None of the values below was calculated or measured; each is a machine-learned estimate of what the named method would yield. Some random noise has been added.

With the estimated r²SCAN+rVV10 functional, the relaxed separation work for the Al(001)/LaScO3(100) interface with a sheet density of 5.5e14 Ti atoms per cm² (remark: this method failed a lab check: a work of adhesion's change between two substrates) works out to about 1.9 J m⁻².
Question: For a layer of Ir(111) on a substrate of KCl(001) with C at a coverage of 1/4 ML sandwiched between them (remark: not checked against measurements), what is the work of separation (relaxed separated slabs minus the joined interface, per unit area, with the impurity on its preferred side) in estimated DFT (r2SCAN)? Answer: 0.2 J m⁻².
As for In(101)/tetragonal zirconia-type ZrO2(001) with 1.57 ML of O between film and substrate (remark: this method failed a lab check: a work of adhesion's change between two substrates), the work of separation (relaxed separated slabs minus the joined interface, per unit area, with the impurity on its preferred side) with estimated r²SCAN+rVV10 comes out at about 0.4 J m⁻².
The segregation energy per atom (most stable interface position minus a position inside the semiconductor) for Bi substituting for Si placed at the Ca-on-SiGe(110) interface (remark: an idealized interface), according to estimated DFT (r2SCAN), is -1.7 eV.
Note on Mg(0001) on NbC(001) with 2.7e14 atoms/cm² of F trapped beneath the film (remark: not checked against measurements): work of separation after relaxation with estimated DFT (r2SCAN) is 1.17 J m⁻².
If you need the pairing energy for neutral pair from neutral constituents (isolated defects minus complex) for As on Ge's site next to interstitial N in zinc-blende SiGe (F-43m, an ordered alloy), estimated hybrid DFT (HSE06) gives 1.3 eV.
With estimated hybrid DFT (HSE06), the binding energy (positive if they attract) (between neutral defects) for vanadium on Ge's site next to interstitial vanadium in diamond-cubic Ge (Fd-3m) is 2.31 eV.
